Learned estimates of DFT results for materials that may not exist.

When HfGe on CdSe(000-1) is calculated with ML-r2SCAN, the interface energy is -0.11 J/m².

We ran ML-r2SCAN on CaGe on BeTe(110) and found that its interface energy is -0.89 J/m².

When a TaN/AlSb(001) stack is calculated with ML-r2SCAN, the interface energy is -0.82 J/m².

When an Ir2P/BeTe(110) stack is calculated with ML-r2SCAN, the interface energy is 1.00 J/m².

When a Pt5Ga3/BAs(001) stack is calculated with ML-r2SCAN, the interface energy is 0.52 J/m².

When a Sc5Si3/Si(111) stack, with Pd segregated at the interface is calculated with ML-r2SCAN, the interface energy is 0.23 J/m².

When an Y3Si5/InP(001) stack is calculated with ML-r2SCAN, the interface energy is -0.08 J/m².

We ran ML-r2SCAN on Yb on In2AsP(001) and found that its interface energy is -2.94 J/m².

We ran ML-r2SCAN on a VRh/Ga2AsSb(001) stack and found that its interface energy is 0.38 J/m².

When Mg2Er on c-BN(001) is calculated with ML-r2SCAN, the interface energy is 2.28 J/m².

When Co2Si on ZnO(10-10) is calculated with ML-r2SCAN, the interface energy is 1.74 J/m².

We ran ML-r2SCAN on TaPd3 on H-terminated diamond(001) and found that its interface energy is 1.87 J/m².

When a CoZn13/Si(111) stack, with Cl segregated at the interface is calculated with ML-r2SCAN, the interface energy is 0.46 J/m².

When AuGa on Si(110), with segregated Al is calculated with ML-r2SCAN, the interface energy is 0.65 J/m².

When LaS on InP(001) is calculated with ML-r2SCAN, the interface energy is 0.29 J/m².

When Nb3Ga on CdTe(110) is calculated with ML-r2SCAN, the interface energy is 0.83 J/m².

We ran ML-r2SCAN on a Rh3Se8/BeTe(110) stack and found that its interface energy is 0.65 J/m².

We ran ML-r2SCAN on V2Ga5 on ZnO(10-10) and found that its interface energy is 1.11 J/m².

When a ZrB2/AlAs(001) stack is calculated with ML-r2SCAN, the interface energy is 1.78 J/m².

When a Ti3SiC2/6H-SiC(0001) stack is calculated with ML-r2SCAN, the interface energy is 0.40 J/m².

We ran ML-r2SCAN on PtTe on AlN(0001) and found that its interface energy is 1.81 J/m².

We ran ML-r2SCAN on a HfRu/c-BN(110) stack and found that its interface energy is 3.30 J/m².

When Hf3Si2 on AlN(000-1) is calculated with ML-r2SCAN, the interface energy is 2.23 J/m².

We ran ML-r2SCAN on a V3Sb/ZnTe(001) stack and found that its interface energy is 1.21 J/m².

When a LaNi3/ZnS(110) stack is calculated with ML-r2SCAN, the interface energy is -1.38 J/m².

When a FeB4/c-BN(110) stack is calculated with ML-r2SCAN, the interface energy is 4.17 J/m².

When a Nb6C5/Ga2AsP(001) stack is calculated with ML-r2SCAN, the interface energy is 0.99 J/m².

When a PtAl2/AlN(0001) stack is calculated with ML-r2SCAN, the interface energy is 2.09 J/m².

When a NiSb/4H-SiC(000-1) stack is calculated with ML-r2SCAN, the interface energy is 1.52 J/m².

When V2C on Ga2AsSb(110) is calculated with ML-r2SCAN, the interface energy is 1.43 J/m².

We ran ML-r2SCAN on a Hf3Si2/GaN(10-10) stack and found that its interface energy is 0.56 J/m².

We ran ML-r2SCAN on a LaB6/GaSb(110) stack and found that its interface energy is 1.20 J/m².